Estimates for ideal, clean interfaces

crystal & method & remark & work of separation (WoS) [J m⁻²] \\
\hline
Cmcm Gd$_3$NbO$_7$(100) deposited on Cmcm Ta$_3$N$_5$(001) & estimated r²SCAN+rVV10 & - & 1.99 \\
P4$_2$/n Nb$_3$Si(100) deposited on Fm$\bar{3}$m ThN(100) & estimated r²SCAN+rVV10 & - & 2.94 \\
Fm$\bar{3}$m Pb(100) deposited on Fm$\bar{3}$m BaO(100) & estimated r²SCAN+rVV10 & this method failed a lab check: work of separation & 0.51 \\
Pmmn Ag$_3$Sn(100) deposited on P$\bar{3}$1c Ti$_6$O(10$\bar{1}$0) & estimated r²SCAN+rVV10 & - & 3.21 \\